Machine-learning estimates, not calculations

rhombohedral LaAlO3 (R-3c), Cl on O's site next to Na on Al's site by estimated HSE06 => Eb for Fermi level at the valence band maximum (> 0 is attractive) 0.53 eV
diamond-cubic Ge (Fd-3m), Zn on Ge's site next to interstitial Be by surrogate HSE06 => Eb for Zn_Ge′′ + Be_i^•• → (Zn_Ge-Be_i)^× (> 0 is attractive) 1.58 eV
wurtzite zinc oxide (P63mc), O-vacancy-assisted migration of O-site Se, neutral charge state by estimated r2SCAN => migration barrier 2.76 eV
ZnTe (F-43m), Al migration by the interstitial mechanism, zinc-blende, charge +3 by ML-predicted r2SCAN => migration barrier 1.06 eV
monoclinic hafnium oxide, Ta-Fe pair (Ta_Hf–Fe_i) by ML-predicted HSE06 => Eb for Ta_Hf′ + Fe_i′ → (Ta_Hf-Fe_i)′′ (> 0 is attractive) 0.39 eV
monoclinic gallium oxide, Cl-Mn pair (Cl_O–Mn_Ga) by surrogate HSE06 (remark: shallow levels aren't counted) => transition level ε(2+/1+) measured down from the CBM 3.09 eV
sinoite (disilicon dinitride oxide), Al-Cl pair (Al_Si–Cl_N) by ML-estimated HSE06 => Eb for neutral defects (> 0 is attractive) 3.8 eV
4H-silicon carbide (P63mc), S incorporated on the Si sublattice complexed with vanadium incorporated on the Si sublattice by estimated HSE06 => Eb for S_Si^• + vanadium_Si^× → (S_Si-vanadium_Si)^• (> 0 is attractive) 1.15 eV
tetragonal strontium titanate (I4/mcm), As hopping between interstitial positions, 5+ charge state by ML-estimated r2SCAN => migration barrier 1.73 eV
zinc-blende SiGe, Cu-Ni pair (Cu_i–Ni_i), ordered mixed crystal by ML-predicted HSE06 => Eb for Cu_i′ + Ni_i^× → (Cu_i-Ni_i)′ (> 0 is attractive) 0.39 eV
hexagonal gallium nitride, C-Sr pair (C_Ga–Sr_Ga) by ML-predicted HSE06 => Eb for Fermi level at the valence band maximum (> 0 is attractive) 1.22 eV
monoclinic zirconia, Lu-Y pair (Lu_Zr–Y_Zr) by surrogate HSE06 (remark: shallow levels aren't counted) => transition level ε(0/2-) measured from the VBM 1.08 eV
2H-tungsten diselenide (P63/mmc), Cu-Ta pair (Cu_W–Ta_W) by estimated HSE06 => Eb for Cu_W^× + Ta_W′ → (Cu_W-Ta_W)′ (> 0 is attractive) 0.15 eV
HfSiO4 (hafnium silicate) (I41/amd), Y-Zn pair (Y_Hf–Zn_Si) by surrogate HSE06 => Eb for neutral defects (> 0 is attractive) 0.79 eV
α-Al2O3 (R-3c), Fe on Al's site next to Ta on Al's site by estimated HSE06 => Eb for Fe_Al^× + Ta_Al^•• → (Fe_Al-Ta_Al)^•• (> 0 is attractive) 0.14 eV
hexagonal lanthanum oxide (P-3m1), Hf-C pair (Hf_La–C_i) by ML-predicted HSE06 => Eb for Hf_La^• + C_i^•••• → (Hf_La-C_i)^••••• (> 0 is attractive) 0.46 eV
cubic indium phosphide (F-43m), La-vacancy pair (La_In–V_In) by estimated HSE06 => Eb for Fermi level in the middle of the gap (> 0 is attractive) 0.46 eV
silicon-I, Ag-Sn pair (Ag_Si–Sn_Si) by ML-estimated HSE06 => Eb for Ag_Si′ + Sn_Si^× → (Ag_Si-Sn_Si)′ (> 0 is attractive) 0.31 eV
hexagonal boron nitride, C-Na pair (C_B–Na_B) by ML-estimated HSE06 (remark: shallow levels aren't counted) => transition level ε(1+/0) measured down from the CBM 4.53 eV
alpha-calcium fluoride, Nb-Zn pair (Nb_Ca–Zn_Ca) by ML-predicted HSE06 => Eb for Nb_Ca^••• + Zn_Ca^× → (Nb_Ca-Zn_Ca)^••• (> 0 is attractive) 0.49 eV
HfZrO4 (Pc), Ca on Zr's site next to Ti on Zr's site, an ordered alloy by ML-HSE06 => Eb for Ca_Zr′′ + Ti_Zr′ → (Ca_Zr-Ti_Zr)′′′ (> 0 is attractive) -0.22 eV
cubic gallium antimonide, Ag-F pair (Ag_Ga–F_i) by ML-estimated HSE06 (remark: shallow levels aren't counted) => transition level ε(2-/3-) measured from the VBM 0.63 eV
C (Fd-3m), Pt on C's site next to interstitial C by ML-predicted HSE06 (remark: shallow levels aren't counted) => transition level ε(2+/1+) measured from the VBM 0.37 eV
sphalerite (zinc sulfide), Al-Ni pair (Al_Zn–Ni_i) by ML-HSE06 (remark: shallow levels aren't counted) => transition level ε(2+/1+) measured from the VBM 0.87 eV
wurtzite AlN (P63mc), Sn on Al's site next to a vacancy of Al by ML-predicted HSE06 => Eb for Sn_Al^• + V_Al^× → (Sn_Al-V_Al)^• (> 0 is attractive) 0.37 eV
ordered zinc-blende InGaAs2 (P-4m2), Cr hopping between interstitial positions, 3+ charge state by ML-estimated r2SCAN => migration barrier 0.99 eV
α-quartz SiO2 (P3221), Be on Si's site next to Se on O's site by ML-HSE06 (remark: shallow levels aren't counted) => transition level ε(3+/2+) measured from the VBM 0.68 eV
zinc-blende aluminum arsenide, Si-W pair (Si_Al–W_Al) by estimated HSE06 => Eb for Si_Al^• + W_Al′ → (Si_Al-W_Al)^× (> 0 is attractive) 0.45 eV
cuprite cuprous oxide, In-Li pair (In_Cu–Li_i) by ML-HSE06 (remark: shallow levels aren't counted) => transition level ε(1+/0) measured from the VBM 1.76 eV
zinc-blende GaAs (F-43m), Cu on Ga's site next to interstitial K by ML-estimated HSE06 => Eb for Cu_Ga′ + K_i^• → (Cu_Ga-K_i)^× (> 0 is attractive) 0.54 eV
3C-gallium phosphide, Ti-O pair (Ti_Ga–O_i) by ML-estimated HSE06 => Eb for Ti_Ga^• + O_i^× → (Ti_Ga-O_i)^• (> 0 is attractive) 0.48 eV
β-silicon nitride, As-O pair (As_Si–O_i) by ML-HSE06 (remark: shallow levels aren't counted) => transition level ε(0/1-) measured down from the CBM 4.25 eV